# Properties predicted by machine learning for materials that may not exist (not first-principles results)

We ran an ML model of a dielectric-dependent hybrid+SOC on the Ba0.5Pb0.5Sn0.5Ti0.5O3/PbZrO3 heterojunction (substrate: YInO3(001)) (remark: this method failed a lab check) and found that its conduction band lineup (PbZrO3 measured from Ba0.5Pb0.5Sn0.5Ti0.5O3) is -0.08 eV. We ran an ML model of a dielectric-dependent hybrid+SOC on the AgTaO3/KNbO3 heterojunction (substrate: SrTiO3(001)) (remark: this method failed a lab check) and found that its conduction band lineup (KNbO3 measured from AgTaO3) is -0.88 eV. When β-Al0.5In0.5GaO3/β-In0.25Ga1.75O3 on β-Ga2O3(001) is calculated with an ML model of a dielectric-dependent hybrid+SOC (remark: this method failed a lab check), the conduction band lineup (β-In0.25Ga1.75O3 measured from β-Al0.5In0.5GaO3) is -0.12 eV. We ran an ML model of a dielectric-dependent hybrid+SOC on K0.5Na0.5Ta0.5Nb0.5O3/BiAl0.25Sc0.75O3 on PbHf0.75Sn0.25O3(001) (remark: this method failed a lab check) and found that its conduction band lineup (BiAl0.25Sc0.75O3 measured from K0.5Na0.5Ta0.5Nb0.5O3) is 0.59 eV. We ran an ML model of a dielectric-dependent hybrid+SOC on PbHfO3/PbGeO3 on SrTiO3(001) (remark: this method failed a lab check) and found that its conduction band lineup (PbGeO3 measured from PbHfO3) is -2.30 eV. We ran an ML model of a dielectric-dependent hybrid+SOC on LaAl0.75Sc0.25O3/PbZr0.25Ge0.75O3 on BaZr0.5Sn0.5O3(001) (remark: this method failed a lab check) and found that its conduction band lineup (PbZr0.25Ge0.75O3 measured from LaAl0.75Sc0.25O3) is -2.00 eV. When the LaScO3/PbTiO3 heterojunction (substrate: Ca0.5Pb0.5Zr0.5Hf0.5O3(001)) is calculated with an ML model of a dielectric-dependent hybrid+SOC (remark: this method failed a lab check), the conduction band lineup (PbTiO3 measured from LaScO3) is -2.76 eV. We ran an ML model of a dielectric-dependent hybrid+SOC on the SrxCa1−xSnO3 (x = 0.5)/KTaO3 heterojunction (substrate: PrScO3(001)) (remark: this method failed a lab check) and found that its conduction band lineup (KTaO3 measured from Sr0.5Ca0.5SnO3) is -0.27 eV. We ran an ML model of a dielectric-dependent hybrid+SOC on the Ba0.5Pb0.5Zr0.5Ti0.5O3/SrxPb1−xHfO3 (x = 0.5) heterojunction (substrate: PrScO3(001)) (remark: this method failed a lab check) and found that its conduction band lineup (Sr0.5Pb0.5HfO3 measured from Ba0.5Pb0.5Zr0.5Ti0.5O3) is 0.78 eV. We ran an ML model of a dielectric-dependent hybrid+SOC on the SrZrxHf1−xO3 (x = 0.25)/SrSnO3 heterojunction (substrate: PbHf0.25Ti0.75O3(001)) (remark: this method failed a lab check) and found that its conduction band lineup (SrSnO3 measured from SrZr0.25Hf0.75O3) is -2.01 eV. We ran an ML model of a dielectric-dependent hybrid+SOC on the β-AlInxGa1−xO3 (x = 0.5)/β-Al0.25In0.5Ga1.25O3 heterojunction (substrate: β-Al0.5Ga1.5O3(010)) (remark: this method failed a lab check) and found that its conduction band lineup (β-Al0.25In0.5Ga1.25O3 measured from β-AlIn0.5Ga0.5O3) is -0.34 eV. We ran an ML model of a dielectric-dependent hybrid+SOC on the SrZrxSn1−xO3 (x = 0.75)/KTaO3 heterojunction (substrate: PrScO3(001)) (remark: this method failed a lab check) and found that its conduction band lineup (KTaO3 measured from SrZr0.75Sn0.25O3) is -2.24 eV. We ran an ML model of a dielectric-dependent hybrid+SOC on the BaxSr1−xTiO3 (x = 0.5)/SrxPb1−xZrO3 (x = 0.5) heterojunction (substrate: PbHfO3(001)) (remark: this method failed a lab check) and found that its conduction band lineup (Sr0.5Pb0.5ZrO3 measured from Ba0.5Sr0.5TiO3) is 1.63 eV. We ran an ML model of a dielectric-dependent hybrid+SOC on the BiGaO3/SrZrxGe1−xO3 (x = 0.75) heterojunction (substrate: KTaO3(001)) (remark: this method failed a lab check) and found that its conduction band lineup (SrZr0.75Ge0.25O3 measured from BiGaO3) is 1.83 eV. When the β-(AlxGa1−x)2O3 (x = 0.375)/β-(InxGa1−x)2O3 (x = 0.25) heterojunction (substrate: β-Al0.75Ga1.25O3(−201)) is calculated with an ML model of a dielectric-dependent hybrid+SOC (remark: this method failed a lab check), the conduction band lineup (β-In0.5Ga1.5O3 measured from β-Al0.75Ga1.25O3) is -0.88 eV. We ran an ML model of a dielectric-dependent hybrid+SOC on the β-AlxIn1−xGaO3 (x = 0.75)/β-(AlxGa1−x)2O3 (x = 0.75) heterojunction (substrate: β-Al0.25In0.5Ga1.25O3(010)) (remark: this method failed a lab check) and found that its conduction band lineup (β-Al1.5Ga0.5O3 measured from β-Al0.75In0.25GaO3) is 0.82 eV. When the β-(AlxGa1−x)2O3 (x = 0.25)/β-AlInxGa1−xO3 (x = 0.5) heterojunction (substrate: β-Ga2O3(010)) is calculated with an ML model of a dielectric-dependent hybrid+SOC (remark: this method failed a lab check), the conduction band lineup (β-AlIn0.5Ga0.5O3 measured from β-Al0.5Ga1.5O3) is -0.44 eV. We ran an ML model of a dielectric-dependent hybrid+SOC on the PbTixGe1−xO3 (x = 0.5)/PbZrxSn1−xO3 (x = 0.75) heterojunction (substrate: SrTiO3(001)) (remark: this method failed a lab check) and found that its conduction band lineup (PbZr0.75Sn0.25O3 measured from PbTi0.5Ge0.5O3) is -0.13 eV. When SrTiO3/Ba0.5Ca0.5SnO3 on La0.5Y0.5ScO3(001) is calculated with an ML model of a dielectric-dependent hybrid+SOC (remark: this method failed a lab check), the conduction band lineup (Ba0.5Ca0.5SnO3 measured from SrTiO3) is -0.19 eV. We ran an ML model of a dielectric-dependent hybrid+SOC on the β-Al1.25In0.25Ga0.5O3/β-Al0.25In0.25Lu1.5O3 heterojunction (substrate: β-Al0.25Ga1.75O3(001)) (remark: this method failed a lab check) and found that its conduction band lineup (β-Al0.25In0.25Lu1.5O3 measured from β-Al1.25In0.25Ga0.5O3) is 0.49 eV. When the K0.5Ag0.5Nb0.5Sb0.5O3/SrxPb1−xHfO3 (x = 0.5) heterojunction (substrate: KNbO3(001)) is calculated with an ML model of a dielectric-dependent hybrid+SOC (remark: this method failed a lab check), the conduction band lineup (Sr0.5Pb0.5HfO3 measured from K0.5Ag0.5Nb0.5Sb0.5O3) is 0.60 eV. We ran an ML model of a dielectric-dependent hybrid+SOC on the BaxPb1−xHfO3 (x = 0.5)/La0.5Bi0.5Al0.25In0.75O3 heterojunction (substrate: PbSnO3(001)) (remark: this method failed a lab check) and found that its conduction band lineup (La0.5Bi0.5Al0.25In0.75O3 measured from Ba0.5Pb0.5HfO3) is -0.08 eV. When the LaScxIn1−xO3 (x = 0.25)/KTaO3 heterojunction (substrate: Ca0.5Pb0.5HfO3(001)) is calculated with an ML model of a dielectric-dependent hybrid+SOC (remark: this method failed a lab check), the conduction band lineup (KTaO3 measured from LaSc0.25In0.75O3) is -1.99 eV. When the PbHfO3/LaAlxSc1−xO3 (x = 0.25) heterojunction (substrate: LaScO3(001)) is calculated with an ML model of a dielectric-dependent hybrid+SOC (remark: this method failed a lab check), the conduction band lineup (LaAl0.25Sc0.75O3 measured from PbHfO3) is 2.05 eV.